# Predictions of a model fitted to DFT for known or invented materials

With ML-r2SCAN, we obtain for orthorhombic intermetallic SrHfPt2 (#59) a rigidity modulus of 31 GPa.
Calculations on orthorhombic La2Y4Al14Ni3Ag (#38) with ML-r2SCAN yield a rigidity modulus of 61 GPa.
With ML-r2SCAN, we obtain for monoclinic SnGe2O6 (#5) a rigidity modulus of 17 GPa.
Calculations on Mn3Ru4Al (Pmmm) with ML-r2SCAN yield a rigidity modulus of 117 GPa.
With ML-r2SCAN+U, we obtain for triclinic MgFeV(As2O7)2 (#1) a rigidity modulus of 39 GPa.
With ML-r2SCAN, we obtain for monoclinic intermetallic Rh5Tl (#12) a rigidity modulus of 79 GPa.
Calculations on orthorhombic Al3TaP4 (aluminum tantalum phosphide) (#36) with ML-r2SCAN yield a rigidity modulus of 45 GPa.
Calculations on tetragonal Y4BeTe3O13 (#81) with ML-r2SCAN yield a rigidity modulus of 52 GPa.